Values estimated by a neural network for possibly hypothetical materials (not calculations)

[ML-r²SCAN0] GeMoO5 [No. 46]: ε(0) = 11.8
[ML-r²SCAN0] K3Zn4Mo2C3N3O13 [P21/c]: ε(0) = 6.14
[ML-r²SCAN] SrPr2Gd2ZnF16 [No. 12]: ε(0) = 10.8
[ML-r²SCAN] Li2GeO3 [No. 3]: ε(0) = 6.6
[ML-r²SCAN+U] Li6NiO8 [No. 1]: ε(0) = 11.6
[ML-r²SCAN] V3Sn2PO14 [No. 2]: ε(0) = 8.4
[ML-r²SCANh] Mg2ZnGa6Si3N12 [P-1]: ε(0) = 9.2
[ML-r²SCAN and r²SCAN+rVV10] TlFeGe2Se4 [No. 162]: ε(0) = 23.2
[ML-r²SCAN] Er(OH)Se [No. 198]: ε(0) = 13.6
[ML-r²SCAN and r²SCAN+rVV10] Rb2Ge2Se5 [No. 121]: ε(0) = 7.2
[ML-r²SCAN+U and HSE06] Rb6BaFe3MoO13 [No. 64]: ε(0) = 10.8
[ML-r²SCAN and r²SCAN+rVV10] GaSnCl3 [No. 148]: ε(0) = 14.0
[ML-r²SCAN] Na2U2TiO8F2 [No. 141]: ε(0) = 12.7
[ML-r²SCAN+U, with HSE06's ε∞] SrBiAlTiO6 [No. 146]: ε(0) = 41.1
[ML-r²SCAN] Sr6Y2MgTe5Se5 [No. 2]: ε(0) = 13.6
[ML-r²SCAN] NaSbF6 [No. 225]: ε(0) = 3.62
[ML-r²SCANh] SnTa2O6 [C2/c]: ε(0) = 56.0
[ML-r²SCAN] K3MnH5 [No. 129]: ε(0) = 7.9
[ML-r²SCAN] CaGa2SiN4 [P312]: ε(0) = 13.2
[ML-r²SCAN+U and HSE06] Mn2TiF8 [C2/m]: ε(0) = 10.4
[ML-r²SCAN and PBEsol+U] MgAlCrS4 [Imma]: ε(0) = 11.0
[ML-r²SCAN] K9AsP2S12 [No. 75]: ε(0) = 7.3
[ML-r²SCAN] KZrAlW3O13 [No. 15]: ε(0) = 9.8
[ML-r²SCAN+U+rVV10 and HSE06] NiIrCl5 [No. 147]: ε(0) = 5.17